Worth remembering: H6NiO7S (#9) has an ML-estimated band-gap energy of 4.78 eV.